Surrogate-model predictions

- tetragonal Ta2Ni(110) on an orthorhombic Ca3VN3(010) substrate: ML-estimated r²SCAN+rVV10 (remark: this method failed a lab check: work of separation) work of separation 2.83 J/m²
- Sn(100)–SiO2(101) (α-cristobalite type) interface: ML-estimated r²SCAN+rVV10 (remark: this method failed a lab check: a work of adhesion's change between two substrates) work of separation 0.26 J/m²